Surrogate-model predictions

Task: estimate the ML-predicted hybrid DFT (HSE06) result for interstitial Fe diffusion in monoclinic HfO2 (charge state 0).
Answer: migration barrier 2.36 eV

Task: estimate the ML-predicted DFT (r2SCAN) result for interstitial Cr diffusion in zinc-blende ZnTe (charge state 0).
Answer: migration barrier 0.72 eV

Q: What does ML-DFT (r2SCAN) give for interstitial W diffusion in zinc-blende ZnS (charge state 0)?
A: The migration barrier is 1.16 eV.

Task: estimate the surrogate DFT (r2SCAN) result for Hf migration by the interstitial mechanism in C in Fd-3m (diamond-cubic, charge +2).
Answer: migration barrier 2.46 eV

Q: What does surrogate DFT (r2SCAN) give for V_Ga-mediated K_Ga diffusion in zinc-blende GaP (charge state -5)?
A: The migration barrier is 2.32 eV.

Task: estimate the ML-DFT (r2SCAN) result for V_Si-mediated Sn_Si diffusion in fluorite-type NiSi2.
Answer: migration barrier 1.84 eV

Q: What does estimated hybrid DFT (HSE06) give for interstitial P diffusion in bulk 2H-WS2 (charge state +3)?
A: The migration barrier is 1.34 eV.

Q: What does ML-predicted DFT (r2SCAN) give for interstitial Au diffusion in zinc-blende ZnSe (charge state +1)?
A: The migration barrier is 0.45 eV.

Q: What does ML-hybrid DFT (HSE06) give for I migration by the interstitial mechanism in BeO in P63mc (wurtzite, charge +3)?
A: The migration barrier is 2.77 eV.

Task: estimate the ML-estimated DFT (r2SCAN) result for interstitial Sb diffusion in rhombohedral TaLiO3 (charge state +3).
Answer: migration barrier 2.01 eV

Task: estimate the estimated hybrid DFT (HSE06) result for V_Sn-mediated Sb_Sn diffusion in rutile SnO2 (charge state -3).
Answer: migration barrier 3.14 eV

Task: estimate the surrogate hybrid DFT (HSE06) result for V_Si-mediated H_Si diffusion in diamond-cubic Si (charge state +1).
Answer: migration barrier 1.71 eV

Task: estimate the surrogate DFT (r2SCAN) result for V_Ni-mediated S_Ni diffusion in orthorhombic NiSi.
Answer: migration barrier 2.13 eV

Task: estimate the ML-DFT (r2SCAN) result for V_Ru-mediated C_Ru diffusion in hcp Ru.
Answer: migration barrier 1.65 eV

Q: What does ML-predicted DFT (r2SCAN) give for interstitial Re diffusion in β-Si3N4 (charge state +3)?
A: The migration barrier is 0.97 eV.

Q: What does ML-predicted DFT (r2SCAN) give for interstitial La diffusion in zircon-type ZrSiO4 (charge state +3)?
A: The migration barrier is 1.31 eV.

Task: estimate the surrogate hybrid DFT (HSE06) result for V_Ga-mediated Lu_Ga diffusion in zinc-blende GaAs (charge state -3).
Answer: migration barrier 2.26 eV

Q: What does ML-predicted DFT (r2SCAN) give for interstitial C diffusion in corundum Al2O3 (charge state +2)?
A: The migration barrier is 2.44 eV.

Q: What does surrogate DFT (r2SCAN) give for interstitial Pt diffusion in zinc-blende GaSb (charge state 0)?
A: The migration barrier is 0.51 eV.

Q: What does ML-hybrid DFT (HSE06) give for interstitial Ag diffusion in α-quartz GeO2 (charge state 0)?
A: The migration barrier is 0.18 eV.

Task: estimate the ML-DFT (r2SCAN) result for interstitial Sc diffusion in ordered ferroelectric Hf0.5Zr0.5O2 (charge state +3).
Answer: migration barrier 2.44 eV

Task: estimate the surrogate hybrid DFT (HSE06) result for interstitial Ti diffusion in cuprite Cu2O (charge state +2).
Answer: migration barrier 0.72 eV

Task: estimate the ML-estimated DFT (r2SCAN) result for interstitial Mn diffusion in zircon-type HfSiO4 (charge state +2).
Answer: migration barrier 0.45 eV

Q: What does ML-DFT (r2SCAN) give for Ru migration by the interstitial mechanism in SiC in P63mc (4H, charge +1)?
A: The migration barrier is 2.29 eV.

Q: What does ML-predicted DFT (r2SCAN) give for V_Te-mediated C_Te diffusion in zinc-blende CdTe (charge state 0)?
A: The migration barrier is 1.66 eV.

Task: estimate the ML-DFT (r2SCAN) result for Sr migration by the vacancy mechanism in ZnO in P63mc (wurtzite, on Zn's site, paired with a vacancy of Zn, charge -2).
Answer: migration barrier 1.47 eV

Q: What does ML-predicted hybrid DFT (HSE06) give for V_Sc-mediated Mn_Sc diffusion in bixbyite Sc2O3 (charge state -2)?
A: The migration barrier is 2.68 eV.

Task: estimate the ML-hybrid DFT (HSE06) result for V_O-mediated Cl_O diffusion in bixbyite Y2O3 (charge state +1).
Answer: migration barrier 2.81 eV

Q: What does estimated DFT (r2SCAN) give for vanadium migration by the interstitial mechanism in AlN in P63mc (wurtzite, charge +1)?
A: The migration barrier is 2.37 eV.

Task: estimate the ML-DFT (r2SCAN) result for Ti migration by the interstitial mechanism in ZrO2 in P21/c (monoclinic, charge 0).
Answer: migration barrier 2.58 eV

Task: estimate the estimated DFT (r2SCAN) result for interstitial Mo diffusion in zinc-blende BAs (charge state +3).
Answer: migration barrier 2.64 eV

Task: estimate the surrogate DFT (r2SCAN) result for V_Ge-mediated Sb_Ge diffusion in diamond-cubic Ge (charge state +1).
Answer: migration barrier 1 eV